crystal	space group	system	method	remark	result
Ca3Fe3CoNi2As6	P1	-	ML-HSE06	-	predicted band gap 0.00 eV
TlAlGeF₆	#9	-	ML-r2SCAN	-	mean electron mass 1.34 electron masses
Si-Y-Ti-O glass (cation ratio Si:Y:Ti = 68:20:12)	-	-	ML-r2SCAN	a learned potential made the glass	formation energy -3.11 eV/atom
GaPOS₃	#1	-	ML-r2SCAN	-	energy of formation -0.91 eV per atom
PdMn4Ga	P4/mmm	-	ML-r2SCAN	-	bulk modulus 98 GPa
InGaP₂(001) contacted by ScRh₃	-	-	ML-r2SCAN	-	interface energy -0.69 J/m²
YMg₃Ga₂	#71	-	ML-r2SCAN	-	shear modulus 38.9 GPa
CsYSnBr₆	#149	-	ML-r2SCAN+U+rVV10	-	mean electron mass 2.76 electron masses
ZnSe₁₋ₓTeₓ (x = 0.6875)/AlₓGa₁₋ₓAs (x = 0.9375) interface, pseudomorphic on GaAs(001)	-	-	ML-HSE06 with spin–orbit coupling	this method failed a lab check	electron barrier from the first layer into the second -0.28 eV
Ac₂O₃ (actinium oxide)	#12	-	ML-r2SCANh	without LO-TO splitting	top optical phonon 502 cm⁻¹
Sr6NiPd	P-31c	-	ML-r2SCAN	-	predicted band gap 0.00 eV
SrTa2CoN	P6/mmm	neutral Sr vacancy, Sr-rich	ML-r2SCAN	-	defect formation energy 2.20 eV
AlGaSb₂(001) contacted by Zr₂Pd	-	-	ML-r2SCAN	-	interface energy 0.02 J/m²
Mg₆Cd₂SeS₇	#115	(118) surface plane	ML-r2SCAN	-	ionization potential 6.28 eV
K-terminated KMgF₃(001) with a W(110) overlayer	-	-	ML-r2SCAN+rVV10	this method failed a lab check	work of separation 0.28 J/m²
Na4Cd3V3O12Br	P-43n	-	ML-r2SCAN	-	shear modulus 10.8 GPa